Machine-learning estimates, not calculations

[surrogate HSE06] Hf0.5Zr0.5O2 in hafnia's polar orthorhombic form, with Hf and Zr in alternate (001) planes, extra Zr atom between lattice sites directly beside the Br-on-O substitution (remark: shallow levels aren't counted): transition level above valence band (0/-1) = 4.76 eV
[estimated HSE06] wurtzite AlN, nearest-neighbour configuration of one N atom in place of a host Al atom and an extra H atom between lattice sites (remark: shallow levels aren't counted): location of ε(+1/0) above the valence band edge = 2.29 eV
[ML-HSE06] beta-Ga2O3 in C2/m, 1NN complex of C substituting for O with one Ge atom in place of a host Ga atom (remark: shallow levels aren't counted): ε(+5/+1) − E_V = 1.95 eV
[ML-estimated r2SCAN] SiC in P63mc, Sc_Si + V_Si complex [-1], 4H: migration barrier = 4.41 eV
[ML-predicted HSE06] monoclinic HfO2, B_Hf substitutional defect in the first coordination shell of a single Zr atom replacing Hf: complex binding energy with E_F at the host's own trapped hole's level = 0.08 eV
[ML-HSE06] zinc-blende InP, complex of Be at an In site and a Mo atom occupying an In site: energy released by the reaction Be_In(-1) + Mo_In(+2) → Be_In–Mo_In(+1) = 0.52 eV
[estimated HSE06] hafnon, HfSiO4, 1NN complex of a vacancy left by a missing Si atom with a single Si vacancy: equilibrium binding energy at the valence band's top = 0.72 eV
[ML-HSE06] zinc-blende ZnSe, one O atom in an interstitial position next to substitutional In on the Zn site: defect-pair binding energy for In_Zn(+1) + O_i(0) → In_Zn–O_i(+1) = 0.07 eV
[estimated HSE06] cubic diamond (C), S_C substitution beside Mo replacing a C atom: binding energy of the complex formed via Mo_C(+1) + S_C(+2) → Mo_C–S_C(+3) = -1.52 eV
[estimated HSE06] zinc-blende SiGe, Mn in place of one Ge atom paired with a Be_i interstitial, an ordered alloy: complex binding energy, Mn_Ge(0) + Be_i(+2) → Mn_Ge–Be_i(+2) = 0.55 eV
[ML-HSE06] α-quartz SiO2, Sn occupying one Si site with a single Li atom replacing Si as its nearest neighbour (remark: shallow levels aren't counted): -1/-2 level, VBM-referenced = 4.17 eV
[ML-predicted HSE06] TiO2 in I41/amd, interstitial Mo atoms, q = +2, anatase: hopping barrier for long-range diffusion = 1.52 eV
[ML-DFT-HSE06] α-stannous oxide in P4/nmm, defect pair of a vanadium interstitial and Sn-site Ta (remark: shallow levels aren't counted): transition level above valence band (+4/+3) = 0.15 eV
[surrogate HSE06] orthorhombic Si2N2O, C on the N sublattice as a nearest neighbour of the Li_Si substitutional defect (remark: shallow levels aren't counted): ε(-1/-2) − E_V = 2.73 eV
[ML-estimated HSE06] InGaZnO4 in P2/m, Sc on Zn's site next to a vacancy of Ga, an ordered alloy (remark: shallow levels aren't counted): transition level above valence band (-1/-2) = 1.33 eV
[ML-r2SCAN] SnO2, Mo interstitial in the +1 charge state, rutile: migration barrier = 0.96 eV